Values estimated by a neural network for materials that may not exist.

Compound  Symmetry  Functional  Logarithmic derivative of the magnetic moment with respect to volume
RhNiCr<sub>2</sub>  P4/mmm, tetragonal  ML-r2SCAN  1.67
Mn<sub>3</sub>Cu<sub>2</sub>H<sub>6</sub>C<sub>4</sub>O<sub>12</sub>  P4mm, tetragonal  ML-r2SCAN+U  0.04
Mn2Pd  Pnma  ML-r2SCAN  0.47